Approximate values from a learned model for materials that may not exist (not simulated directly)

Task: estimate the ML-r²SCAN+U result for Ge and V on each other's sites in V2GeO4 [Pnma] (charge: 0).
Answer: energy cost of swapping two nearby atoms 2.7 eV

Q: What does ML-r²SCAN give for Th and Ti on each other's sites in Ba5ThTi4O15 [Cm] (charge: 0)?
A: The energy cost of swapping two nearby atoms is 1.4 eV.

Task: estimate the ML-r²SCAN+rVV10 result for Mg and Pt on each other's sites in Mg2Pt [R-3m] (charge: 0).
Answer: energy cost of swapping two nearby atoms 2.9 eV

Q: What does ML-r²SCAN give for Bi and Te on each other's sites in Bi6TeO12 [R-3] (charge: 0)?
A: The energy cost of swapping two nearby atoms is 1.6 eV.

Q: What does ML-r²SCAN give for Pd and Hf on each other's sites in Hf5Pd4 [P63/mcm] (charge: 0)?
A: The energy cost of swapping two nearby atoms is 1.2 eV.

Task: estimate the ML-r²SCAN result for the Cs–Bi exchange defect in Cs$_{3}$BiO [Cm] (charge: 0).
Answer: energy cost of swapping two nearby atoms 2.2 eV

Q: What does ML-r²SCAN give for the Al–B exchange defect in Al$_{2}$BC [P3m1] (charge: 0)?
A: The energy cost of swapping two nearby atoms is 2.1 eV.

Task: estimate the ML-r²SCAN result for Ho and La on each other's sites in LaHo3S6 [P21/m] (charge: 0).
Answer: energy cost of swapping two nearby atoms 0.5 eV

Task: estimate the ML-r²SCAN result for the Ge–Li exchange defect in Li$_{2}$Y$_{5}$Ge$_{9}$ [P4/nmm] (charge: 0).
Answer: energy cost of swapping two nearby atoms 1.4 eV

Q: What does ML-r²SCAN+rVV10 give for the Y–S exchange defect in Y$_{3}$ZrS$_{6}$ [R-3] (charge: 0)?
A: The energy cost of swapping two nearby atoms is 7.1 eV.

Q: What does ML-r²SCAN give for the K–Mg exchange defect in K$_{14}$CaMg$_{7}$Te$_{3}$S$_{14}$ [Ibam] (charge: 0)?
A: The energy cost of swapping two nearby atoms is 1.5 eV.

Task: estimate the ML-r²SCAN result for V and W on each other's sites in W7V [Im-3m] (charge: 0).
Answer: energy cost of swapping two nearby atoms -0.1 eV

Q: What does ML-r²SCAN give for the Cr–Ti exchange defect in TiCrAl$_{6}$ [P4/mmm] (charge: 0)?
A: The energy cost of swapping two nearby atoms is 0.3 eV.

Q: What does ML-r²SCAN+U give for the Cd–Ni exchange defect in Cd$_{7}$NiO$_{8}$ [P4/mmm] (charge: 0)?
A: The energy cost of swapping two nearby atoms is -0.1 eV.

Q: What does ML-r²SCAN give for Al and Ru on each other's sites in FeRu5Al6 [Immm] (charge: 0)?
A: The energy cost of swapping two nearby atoms is 1.4 eV.

Q: What does ML-r²SCAN give for Ag and In on each other's sites in Ag3In [Pmmn] (charge: 0)?
A: The energy cost of swapping two nearby atoms is 0.2 eV.